## monoclinic Cs<sub>2</sub>RbPaO<sub>4</sub> in P2/m, monoclinic, (1 0 0) surface
ML-r2SCAN meta-GGA results
γ<sub>surf</sub>: 0.23 J/m^2

## hexagonal ScAl<sub>3</sub>C<sub>3</sub>(0001)/orthorhombic osmium diantimonide (010) interface
ML-r2SCAN+rVV10 with HSE06 band edges results
valence band offset E<sub>v</sub>(film) − E<sub>v</sub>(substrate): 0.64 eV